Surrogate-model predictions

{"formula": "CuAu3 (111) deposited on HfSe2 (0001)", "xc": "estimated r2SCAN+rVV10", "remark": "this method failed a lab check: work of separation", "work of separation [J/m²]": 0.6}
{"formula": "NbGa3 (112) deposited on K2Pt (110)", "xc": "estimated r2SCAN+rVV10", "remark": "this method failed a lab check: work of separation", "work of separation [J/m²]": 1.4}
{"formula": "ZrCoBi (110) deposited on Mg3NF3 (100)", "xc": "estimated r2SCAN+rVV10", "work of separation [J/m²]": 0.9}
{"formula": "YSe (100) deposited on Yb (110)", "xc": "estimated r2SCAN+rVV10", "work of separation [J/m²]": 0.9}
{"formula": "HoTl (110) deposited on Ir2Si (100)", "xc": "estimated r2SCAN+rVV10", "work of separation [J/m²]": 3.9}
{"formula": "Pd (001) on V-ended 211 MAX-structured V2AlC (0001)", "xc": "estimated r2SCAN+rVV10", "remark": "this method has passed no lab check, and failed one on pairs that react", "work of separation [J/m²]": 5.2}
{"formula": "Pt2Si (100) deposited on BaHfN2 (001)", "xc": "estimated r2SCAN+rVV10", "remark": "this method failed a lab check: work of separation", "work of separation [J/m²]": 1.1}
{"formula": "P63/m LaBr3(10-10) on F-43m InSb(111)A", "xc": "estimated r2SCAN+rVV10", "work of separation [J/m²]": 0.3}
{"formula": "tetragonal MoO2 (001) deposited on TbMg (100)", "xc": "estimated r2SCAN+rVV10", "work of separation [J/m²]": 3.8}
{"formula": "SrSe (100) deposited on CsCl (110)", "xc": "estimated r2SCAN+rVV10", "work of separation [J/m²]": 0.3}
{"formula": "Mn2Au (001) deposited on ThP (100)", "xc": "estimated r2SCAN+rVV10", "work of separation [J/m²]": 2.1}
{"formula": "Co2MnSn (111) deposited on BaSiO3 (001)", "xc": "estimated r2SCAN+rVV10", "remark": "this method failed a lab check: work of separation", "work of separation [J/m²]": 1.1}